These calculated values have been blurred a little, so none is exact

{"compound": "wurtzite GaN", "space_group": "P63mc", "system": "Ca on Ga's site next to Zn on Ga's site", "method": "approximate HSE06", "transition level above valence band (-1/-2) [eV]": 1.29}
{"compound": "Si", "system": "defect pair of interstitial Si and a substitutional Ge impurity", "method": "approximate HSE06", "transition level above valence band (+2/0) [eV]": 0.39}
{"compound": "baddeleyite-type HfO2", "system": "defect pair of a Mg-for-Hf substitution and an In-for-Hf substitution", "method": "approximate HSE06", "remark": "the host may rearrange around In_Hf–Mg_Hf(+2); the host may rearrange around In_Hf(+1); the host may rearrange around Mg_Hf(+1)", "binding energy (positive if they attract) (In_Hf(+1) + Mg_Hf(+1) → In_Hf–Mg_Hf(+2)) [eV]": 0.45}
{"compound": "4H-SiC", "system": "defect pair of a F interstitial defect and a Ga-for-Si substitution", "method": "approximate HSE06", "remark": "at or just beyond a band edge in HSE06", "transition level above valence band (+1/0) [eV]": 0.05}
{"compound": "α-Al2O3", "space_group": "R-3c", "system": "defect pair of a H interstitial defect and an Y-for-Al substitution", "method": "approximate HSE06", "binding energy (positive if they attract) (Y_Al(0) + H_i(+1) → Y_Al–H_i(+1)) [eV]": 0.62}
{"compound": "monoclinic ZrO2", "space_group": "P21/c", "system": "Al on Zr's site next to interstitial H", "method": "approximate HSE06", "binding energy (positive if they attract) (Al_Zr(0) + H_i(+1) → Al_Zr–H_i(+1)) [eV]": 0.51}
{"compound": "AlN", "system": "defect pair of a Hf-for-Al substitution and a B-for-Al substitution", "method": "approximate HSE06", "transition level above valence band (+2/+1) [eV]": 0.31}